Machine-learning estimates, not calculations

* FeRh(110) on top of AlTi$_4$N$_3$(0001): ML-estimated r²SCAN+rVV10 interfacial work of separation 4.68 J/m^2